Machine-learning estimates, not calculations

| formula | space group | system | functional | remark | result |
|---|---|---|---|---|---|
| α-Al2O3 | - | Cu_i-Be_Al | surrogate HSE06 | shallow levels aren't counted | trap level Et − Ev (+2/+1) 1.18 eV |
| monoclinic HfO2 | No. 14 | Ta_Hf-Li_Hf | surrogate HSE06 | - | complex binding energy for (Li_Hf-Ta_Hf)^-2 formed from Li_Hf^-3 + Ta_Hf^+1 (energy released on pairing) 0.94 eV |
| 4H-SiC | - | Be_C-B_Si | ML-estimated HSE06 | - | complex binding energy for Fermi energy at mid-gap (energy released on pairing) 0.46 eV |
| rutile TiO2 | P42/mnm | Be on Ti's site next to Mo on Ti's site | estimated HSE06 | shallow levels aren't counted | trap level Et − Ev (−1/−2) 3.04 eV |